Provenance: each value below was estimated by a machine-learned model emulating the named method, and none was calculated or measured. Some random noise has been added.

At the estimated r2SCAN level, the segregation energy per dopant atom for one gold atom in an interstitial position in the interfacial region of CoSi2/Ge(110) (remark: an idealized interface) is -1.8 eV.
The estimated r2SCAN+rVV10 work of separation for the Au(111)/Co-ended CoSi(111) interface after the addition of boron at 9.0 atoms per nm² (remark: this method has passed no lab check, and failed one on pairs that react) is 1.7 J m⁻².
Density functional theory with estimated HSE06 puts the complex binding energy for neutral defects (isolated defects minus complex) for C on Si's site next to interstitial Ta in diamond cubic Si (Fd-3m) at about -0.45 eV.
For the Ir(001)/IrO2(101) boundary decorated with carbon at a coverage of 0.85 ML (remark: not checked against measurements), the estimated r2SCAN relaxed separation work (lower of the values for leaving the impurity on the film or on the substrate) is 2.4 J m⁻².
The short answer is that the estimated HSE06 E_bind for neutral defects (positive = bound) for Ti on Si's site next to interstitial Sc in diamond cubic Si (Fd-3m) is 1.32 eV.
The segregation energy (minimum dopant energy over interface sites minus its energy within the semiconductor) for interstitial manganese at the interface of Si3Ge(001) with an overlayer of amorphous Sc2O3 (remark: an idealized interface; a learned potential made the glass), according to estimated r2SCAN, is 0.2 eV.
Note on a defect pair of Na at an interstitial site and Li at an interstitial site (Na_i–Li_i) in 4H-SiC: association energy (> 0 is attractive) for neutral pair from neutral constituents with estimated HSE06 is 1.4 eV.
Estimated HSE06 predicts the binding energy Eb (neutral defects, positive means attraction) for the Bi-Cu pair (Bi(Se)–Cu(i)) in cubic ZnSe to be about 1.9 eV.
Estimated r2SCAN predicts the work of separation after relaxation for the Nb(110)/Ta2C(01-11) junction incorporating manganese at 9.2 atoms per nm² (remark: not checked against measurements) to be 4.48 J m⁻².
Method: estimated HSE06; property: association energy for neutral defects (isolated defects minus complex); structure: the Si–F complex (Si_{As}–F_{i}) in aluminum arsenide; value: 1.6 eV.
Estimated r2SCAN | indium on the Si sublattice at the interface that Si(110) forms with Ti3Rh5 (remark: an idealized interface) | dopant segregation energy | -1.7 eV
Note on Cu on Mg's site next to interstitial Zn in MgO (Fm-3m): E_bind (> 0 is attractive) for neutral pair from neutral constituents with estimated HSE06 is about 7.06 eV.
